Machine-learning estimates for known or invented materials (not calculations).

When germanium(II) bromide (P2₁/c) is calculated with ML-r2SCAN+rVV10, the effective mass (holes) is 1.70 m0.